Estimates for ideal, clean interfaces

* Ia-3 La2O3(110) on Fm-3m Li2S(110): ML-estimated r2SCAN+rVV10 work of separation 1.14 J/m²